Machine-learning estimates, not calculations

Compound & Theory & Remark & Work of separation [J/m²] \\
\hline
film of tetragonal CdSnP$_{2}$(110) on monoclinic As$_{2}$S$_{3}$(010) & ML-predicted r2SCAN+rVV10 & - & 0.3 \\
film of trigonal AlPO$_{4}$(0001) on ε-GaSe(0001) & ML-predicted r2SCAN+rVV10 & - & 0.3 \\
film of rhombohedral RbLaSe$_{2}$(0001) on monoclinic Ba$_{2}$Bi$_{2}$O$_{5}$(100) & ML-predicted r2SCAN+rVV10 & - & 0.4 \\
film of body-centered cubic V(110) on hexagonal BeO(10-10) & ML-predicted r2SCAN+rVV10 & this method failed a lab check: work of separation & 1.6 \\
film of tetragonal Y$_{2}$BiO$_{2}$(101) on rhombohedral KPrO$_{2}$(10-14) & ML-predicted r2SCAN+rVV10 & this method failed a lab check: work of separation & 0.8 \\
film of hexagonal NbB$_{2}$(10-11) on cubic CdSe(110) & ML-predicted r2SCAN+rVV10 & this method failed a lab check: work of separation & 0.9 \\
film of body-centered cubic Mo(110) on hexagonal LiPd(10-11) & ML-predicted r2SCAN+rVV10 & - & 3.2 \\
I4/mmm Rb2HgO2(001) on P42/nmc HfO2(001) & ML-predicted r2SCAN+rVV10 & - & 0.3 \\
film of monoclinic Cu$_{6}$Sn$_{5}$(110) on orthorhombic Ru$_{5}$Si$_{3}$(010) & ML-predicted r2SCAN+rVV10 & - & 3.3 \\
film of cubic ScAl$_{3}$(110) on tetragonal AlGaAs$_{2}$(100) [zincblende (110)] & ML-predicted r2SCAN+rVV10 & this method failed a lab check: work of separation & 1.9 \\
film of hexagonal VP(10-10) on hexagonal Tm(0001) & ML-predicted r2SCAN+rVV10 & - & 3.3 \\
film of tetragonal FeNi(101) on zircon-type ZrSiO$_{4}$(100) & ML-predicted r2SCAN+rVV10 & this method failed a lab check: work of separation & 1.1 \\